Estimates, from a fitted model

Columns: ML-estimated shear modulus [gigapascals]; ML-estimated mean atomic volume [Å³ per atom]; ML-estimated heat of formation [eV/atom]; ML-estimated Debye temperature [K]
Eu2Rh3F13 (europium rhodium fluoride) 22, 13.6, -2.64, 260
Ag2Ga0.06O0.94Se3 11, 22, -0.18, 160
Mg2O (magnesium oxide) 49, 12.9, -1.95, 620
Eu-Ti-Ni compound EuTi0.6Ni4.4 57, 14.1, -0.30, 330
Ti0.4425Ge0.4425Cr0.112O0.0018 90, 15.4, -0.62, 460
CaCu2P2 (calcium copper phosphide) 50, 15.9, -0.68, 360